Estimates for ideal, clean interfaces

According to ML-r²SCAN+rVV10, hexagonal MoSe2(0001) on an antifluorite K2Te(111) substrate has a separation work of 0.26 J m⁻². At the ML-r²SCAN+rVV10 level, cubic ZnS(111)B on a cubic AlP(111)B substrate shows a separation work of 0.52 J m⁻². According to ML-r²SCAN+rVV10, Fd-3m ZrW2(110) on I4/mcm Mo2B(101) has a separation work of 6.65 J m⁻². According to ML-r²SCAN+rVV10, V(110)/cubic perovskite-structured SrVO3(110) (remark: this method has passed no lab check, and failed one on pairs that react) has an ideal work of separation (W_sep) of 3.08 J m⁻². At the ML-r²SCAN+rVV10 level, Pm-3m LiTl(110) on P4/mbm V3B2(100) shows a separation work of 2.42 J m⁻². According to ML-r²SCAN+rVV10, hexagonal perovskite Ba5Nb4O15(0001) on a cubic Ba2MgWO6(111) substrate has a separation work of 1.88 J m⁻². According to ML-r²SCAN+rVV10, Ag(001)/Ca-ended orthorhombic perovskite-structured CaTiO3(010) (remark: this method failed a lab check: a work of adhesion's change between two substrates) has an ideal work of separation (W_sep) of 0.72 J m⁻². At the ML-r²SCAN+rVV10 level, I41/amd Mg2NF(101) on P2/c ZnWO4(111) shows a separation work of 0.78 J m⁻². At the ML-r²SCAN+rVV10 level, Nb(110)/Zr-ended orthorhombic perovskite-structured SrZrO3(010) (remark: this method failed a lab check: a work of adhesion's change between two substrates) shows an ideal work of separation (W_sep) of 1.83 J m⁻². According to ML-r²SCAN+rVV10, hexagonal SrPd5(11-21) on a rhombohedral Bi(0001) substrate has a separation work of 1.67 J m⁻². At the ML-r²SCAN+rVV10 level, hexagonal Pt2Ge(10-10) on an orthorhombic IrSi(011) substrate shows a separation work of 2.94 J m⁻². According to ML-r²SCAN+rVV10, Al(001)/HfO2(210) (polar orthorhombic hafnia type) (remark: this method failed a lab check: a work of adhesion's change between two substrates) has an ideal work of separation (W_sep) of 1.31 J m⁻². According to ML-r²SCAN+rVV10, CuZn(110)/Si3N4(10−10) (β-silicon nitride type) (remark: this method failed its lab check) has an ideal work of separation (W_sep) of 1.56 J m⁻². According to ML-r²SCAN+rVV10, Rh(001)/Ca-ended orthorhombic perovskite-structured CaSnO3(010) (remark: this method failed a lab check: a work of adhesion's change between two substrates) has an ideal work of separation (W_sep) of 1.39 J m⁻². According to ML-r²SCAN+rVV10, cubic BaNbO3(110) on a hexagonal SrP(10-10) substrate (remark: this method failed a lab check: work of separation) has a separation work of 1.51 J m⁻². At the ML-r²SCAN+rVV10 level, Pnma Cr3C2(001) on Pnma HfSi(110) shows a separation work of 3.58 J m⁻². According to ML-r²SCAN+rVV10, fluorite-type HgF2(111) on a trigonal MgBe2N2(0001) substrate has a separation work of 1.34 J m⁻². At the ML-r²SCAN+rVV10 level, orthorhombic Pt3Ge2(101) on a rhombohedral Th3N4(0001) substrate (remark: this method failed a lab check: work of separation) shows a separation work of 1.5 J m⁻². At the ML-r²SCAN+rVV10 level, body-centered tetragonal In(001) on a tetragonal CdGeAs2(110) substrate (remark: this method failed a lab check: work of separation) shows a separation work of 0.86 J m⁻². At the ML-r²SCAN+rVV10 level, Pm-3m TbHg(110) on Fm-3m TaC(100) shows a separation work of 2.17 J m⁻². According to ML-r²SCAN+rVV10, Pm-3m YPt3(111) on Fm-3m Ag(111) has a separation work of 2.74 J m⁻². At the ML-r²SCAN+rVV10 level, fcc Rh(111) on a cubic LaRh2(111) substrate shows a separation work of 3.6 J m⁻². According to ML-r²SCAN+rVV10, orthorhombic YGe(001) on a bcc Ta(110) substrate has a separation work of 2.93 J m⁻². At the ML-r²SCAN+rVV10 level, tetragonal Nb5Ge3(110) on an orthorhombic MgTi2O5(001) substrate (remark: this method failed a lab check: work of separation) shows a separation work of 1.96 J m⁻². At the ML-r²SCAN+rVV10 level, pyrite-type PdSb2(110) on a rhombohedral InF3(10-14) substrate (remark: this method failed a lab check: work of separation) shows a separation work of 1.01 J m⁻². At the ML-r²SCAN+rVV10 level, Pm-3m RuAl(100) on P63/mmc Zr3Al3C5(0001) shows a separation work of 4.88 J m⁻². According to ML-r²SCAN+rVV10, Mg(0001)/HfO2(001) (baddeleyite type) (remark: this method failed a lab check: a work of adhesion's change between two substrates) has an ideal work of separation (W_sep) of 1.12 J m⁻². According to ML-r²SCAN+rVV10, perovskite Ti3AlC(110) on a tetragonal CoGa3(100) substrate has a separation work of 3.96 J m⁻². According to ML-r²SCAN+rVV10, cubic TiC(100) on a tetragonal InGaAs2(112) [zincblende (110)] substrate (remark: this method failed a lab check: work of separation) has a separation work of 0.79 J m⁻². According to ML-r²SCAN+rVV10, Cu(001)/Mo-ended rhombohedral MoB2-structured MoB2(0001) (remark: this method has passed no lab check, and failed one on pairs that react) has an ideal work of separation (W_sep) of 4.19 J m⁻². At the ML-r²SCAN+rVV10 level, orthorhombic NiSi(111) on a cubic ZrO2(111) substrate (remark: this method failed a lab check: work of separation) shows a separation work of 1.5 J m⁻². According to ML-r²SCAN+rVV10, fcc Au(100) on a CdSb-type ZnAs(001) substrate (remark: this method failed a lab check: work of separation) has a separation work of 1.55 J m⁻².